This document contains no calculations or measurements, only machine-learned estimates of what each named method would give. Some random noise has been added.

We consider Fe on Si's site next to interstitial B in zinc-blende SiGe (F-43m, an ordered alloy), for which the estimated HSE06 E_bind for neutral defects (energy released on pairing) is 3.23 eV.
The predicted pairing energy (energy cost of separating the pair) for neutral pair from neutral constituents for a vacancy of Si next to interstitial Mn in zinc-blende SiGe (F-43m, an ordered alloy), using estimated HSE06, is about 2.7 eV.
Within estimated HSE06, the association energy (energy released on pairing) for neutral pair from neutral constituents for a defect pair of substitutional Zn and substitutional Co in diamond cubic Si (No. 227) comes to 0.4 eV.
Estimated HSE06 interstitial binding energy (relative to the existing neutral cluster and a distant neutral interstitial, positive if bound) for a vacancy whose nearest neighbours include three N in diamond cubic Si with interstitial Sc attached: 3.3 eV.
Note that the estimated HSE06 binding energy (positive if they attract) (between neutral defects) for substitutional tantalum next to the nickel interstitial in diamond cubic Si is 2.2 eV.
For a substitutional Au impurity complexed with a Pd interstitial (Au_{Ge}–Pd_{i}) in Ge, the E_bind for neutral pair from neutral constituents (positive means attraction) at the estimated HSE06 level of theory is about 1.37 eV.
